Estimates for ideal, clean interfaces

{"formula": "FeSn(0001) [P6/mmm]/MgAg(111) [Pm-3m]", "xc": "ML-predicted r2SCAN+rVV10", "work of separation [J/m²]": 2.1}
{"formula": "ThSe(100) [Fm-3m]/ZrAl3(001) [I4/mmm]", "xc": "ML-predicted r2SCAN+rVV10", "work of separation [J/m²]": 2.3}
{"formula": "RbAgO(110) [I4/mmm]/BaF2(111) [Fm-3m]", "xc": "ML-predicted r2SCAN+rVV10", "work of separation [J/m²]": 0.4}
{"formula": "HfGe2(010) [Cmcm]/Ta2O5(110) [C2/c]", "xc": "ML-predicted r2SCAN+rVV10", "remark": "this method failed a lab check: work of separation", "work of separation [J/m²]": 1.7}
{"formula": "Ir(110) [Fm-3m]/Ni3P(101) [I-4]", "xc": "ML-predicted r2SCAN+rVV10", "work of separation [J/m²]": 4.3}
{"formula": "SiTe2(10-10) [P-3m1]/Ta(100) [Im-3m]", "xc": "ML-predicted r2SCAN+rVV10", "work of separation [J/m²]": 3.5}
{"formula": "NaYS2(0001) [R-3m]/Nd2O2S(0001) [P-3m1]", "xc": "ML-predicted r2SCAN+rVV10", "work of separation [J/m²]": 0.6}
{"formula": "Ag(111)–VN(110) interface", "xc": "ML-predicted r2SCAN+rVV10", "remark": "this method has passed no lab check, and failed one on pairs that react", "work of separation [J/m²]": 2}
{"formula": "BiTaO4(110) [Pnna]/BiNbO4(110) [Pnna]", "xc": "ML-predicted r2SCAN+rVV10", "work of separation [J/m²]": 1.8}
{"formula": "Ti3InN(100) [Pm-3m]/SnO(001) [P4/nmm]", "xc": "ML-predicted r2SCAN+rVV10", "remark": "this method failed a lab check: work of separation", "work of separation [J/m²]": 1}
{"formula": "Fm-3m KI(110) on Pca21 HfO2(100)", "xc": "ML-predicted r2SCAN+rVV10", "work of separation [J/m²]": 0.4}
{"formula": "I-4 ZnGa2S4(100) on I41/a CaZnF4(001)", "xc": "ML-predicted r2SCAN+rVV10", "work of separation [J/m²]": 0.4}